Compound & Space group & Case & Theory & Remark & Result \\
\hline
Pd$_{5}$In$_{3}$/AlAs(110) Schottky junction & - & - & ML-r2SCAN with HSE06 band edges & this method failed a lab check & Φ$_{Bn}$ 0.96 eV \\
amorphous Si$_{0.68}$Hf$_{0.17}$B$_{0.15}$O$_{1.38}$N$_{0.37}$ & - & - & ML-r²SCAN & a learned potential made the glass & zero-frequency dielectric constant 6.26 \\
Li$_{3}$Mn$_{9}$TaZn$_{9}$Zr$_{2}$ & No. 107 & - & ML-r²SCAN & - & formation energy from the elements -0.11 eV per atom \\
In$_{2}$Ti$_{3}$Se$_{6}$ (indium titanium selenide) & No. 12 & neutral vacant titanium site, in the titanium-rich limit & ML-r2SCAN+rVV10 & - & formation energy E$_{f}$ 2.32 eV \\